At the ML-r2SCAN meta-GGA level, Tm3PdBe3 (C2/m) shows an imaginary part of the interband dielectric function at 1.25 eV of 30.
At the ML-r2SCAN meta-GGA level, AgErW2O8 (I-4) (at 300 K) shows a median velocity of the phonons responsible for heat conduction of 1.9 km/s.